ML-r²SCAN with HSE06 band edges gives Sr vacancy in LiSrAsS3 in P21/c (in the growth that favours it most) (remark: further charges may be stable) an E_f(q = 0, EF = E_VBM) of 2.32 eV.
ML-r²SCAN+rVV10 with HSE06 band edges predicts that Si on V's site in Cu3VTe4 in P-43m (in the growth that favours it most) (remark: further charges may be stable) has an E_f(q = 0, EF = E_VBM) of 1.32 eV.
ML-r²SCAN with HSE06 band edges gives the H interstitial (Hᵢ) in Ba₄Nb₂TeO₁₂ in R3m (in the growth that favours it most) (remark: further charges may be stable) an E_f(q = 0, EF = E_VBM) of 1.58 eV.
ML-r²SCAN with HSE06 band edges predicts that interstitial Ga (Gaᵢ) in GaN in P4₂/mnm (in the growth that favours it most) (remark: further charges may be stable) has an E_f(q = 0, EF = E_VBM) of 7.28 eV.
ML-r²SCAN+rVV10 with HSE06 band edges predicts that a F atom occupying a S lattice site (F_S) in WS₂ in P6₃/mmc (in the growth that favours it most) (remark: further charges may be stable) has an E_f(q = 0, EF = E_VBM) of 1.83 eV.
ML-r²SCAN with HSE06 band edges predicts that a C atom occupying a N lattice site (C_N) in Sr₂CrN₃ in P1̄ (in the growth that favours it most) (remark: further charges may be stable) has an E_f(q = 0, EF = E_VBM) of 0.62 eV.
ML-r²SCAN+rVV10 with HSE06 band edges gives Al on Cu's site in CuCdAlTe3 in Cm (in the growth that favours it most) (remark: further charges may be stable) an E_f(q = 0, EF = E_VBM) of 2.32 eV.
ML-r²SCAN+rVV10 with HSE06 band edges predicts that a F atom occupying a Te lattice site (F_Te) in CuGa₂AsTe₂ in I4̄m2 (in the growth that favours it most) (remark: further charges may be stable) has an E_f(q = 0, EF = E_VBM) of 2.41 eV.
ML-r²SCAN with HSE06 band edges gives the H interstitial (Hᵢ) in Al₂SiO₅ in Pnnm (in the growth that favours it most) (remark: further charges may be stable) an E_f(q = 0, EF = E_VBM) of 3.11 eV.
ML-r²SCAN+rVV10 with HSE06 band edges predicts that Sc on the Ag site (Sc_Ag) in AgScSnTe₃ in Cmcm (in the growth that favours it most) (remark: further charges may be stable) has an E_f(q = 0, EF = E_VBM) of 2.06 eV.
ML-r²SCAN+rVV10 with HSE06 band edges predicts that Se on the S site (Se_S) in Bi₈Se₃S₉ in P1̄ (in the growth that favours it most) (remark: further charges may be stable) has an E_f(q = 0, EF = E_VBM) of -0.02 eV.
ML-r²SCAN with HSE06 band edges predicts that a C atom occupying a P lattice site (C_P) in Ca₃Si₈P₁₄ in P2₁/c (in the growth that favours it most) (remark: further charges may be stable) has an E_f(q = 0, EF = E_VBM) of 2.16 eV.
ML-r²SCAN+rVV10 with HSE06 band edges predicts that F on Te's site in MgTe2 in Pa-3 (in the growth that favours it most) (remark: further charges may be stable) has an E_f(q = 0, EF = E_VBM) of 2.20 eV.
ML-r²SCAN with HSE06 band edges gives a Nb atom occupying a Mo lattice site (Nb_Mo) in BaMo₄O₈(PO₄)₂ in I4̄2m (in the growth that favours it most) (remark: further charges may be stable) an E_f(q = 0, EF = E_VBM) of 1.48 eV.
ML-r²SCAN with HSE06 band edges predicts that P on N's site in HgN2 in P21/c (in the growth that favours it most) (remark: further charges may be stable) has an E_f(q = 0, EF = E_VBM) of 1.91 eV.
ML-r²SCAN+rVV10 with HSE06 band edges predicts that a Cl atom occupying a Se lattice site (Cl_Se) in SiSe₂ in Ibam (in the growth that favours it most) (remark: further charges may be stable) has an E_f(q = 0, EF = E_VBM) of 1.53 eV.
ML-r²SCAN with HSE06 band edges gives P on S's site in Mg2ZnSe2S in P-3m1 (in the growth that favours it most) (remark: further charges may be stable) an E_f(q = 0, EF = E_VBM) of 1.37 eV.
ML-r²SCAN with HSE06 band edges gives a P atom occupying a S lattice site (P_S) in Ge(TeS₃)₂ in P2₁/c (in the growth that favours it most) (remark: further charges may be stable) an E_f(q = 0, EF = E_VBM) of 2.40 eV.
ML-r²SCAN with HSE06 band edges gives a Ru vacancy (V_Ru) in Be₂SnRuP₄ in I4̄ (in the growth that favours it most) (remark: further charges may be stable) an E_f(q = 0, EF = E_VBM) of 2.22 eV.
ML-r²SCAN with HSE06 band edges gives an Al atom occupying a Zn lattice site (Al_Zn) in Cu₃ZnO₄ in Cm (in the growth that favours it most) (remark: further charges may be stable) an E_f(q = 0, EF = E_VBM) of 1.03 eV.
ML-r²SCAN+rVV10 with HSE06 band edges predicts that an Ag vacancy (V_Ag) in ScAgTe₂ in P4̄2₁m (in the growth that favours it most) (remark: further charges may be stable) has an E_f(q = 0, EF = E_VBM) of 0.33 eV.
ML-r²SCAN+rVV10 with HSE06 band edges predicts that F on Te's site in Cd4TeSe3 in R3m (in the growth that favours it most) (remark: further charges may be stable) has an E_f(q = 0, EF = E_VBM) of 1.01 eV.
ML-r²SCAN+rVV10 with HSE06 band edges predicts that a N atom occupying a S lattice site (N_S) in wurtz-kesterite Ag₂CdSnS₄ (in the growth that favours it most) (remark: further charges may be stable) has an E_f(q = 0, EF = E_VBM) of 3.81 eV.
ML-r²SCAN with HSE06 band edges predicts that a P atom occupying a Si lattice site (P_Si) in wurtz-stannite Cu₂MgSiS₄ (in the growth that favours it most) (remark: further charges may be stable) has an E_f(q = 0, EF = E_VBM) of 2.17 eV.